Machine-learning estimates, not calculations

Pmmn Cu3Sn(001) on Im-3m Cr(111); surrogate r²SCAN+rVV10; work of separation W_sep 3.02 J/m^2
4H SiC(0001)B on P63/mmc K3Sb(10-10); surrogate r²SCAN+rVV10; work of separation W_sep 1.4 J/m^2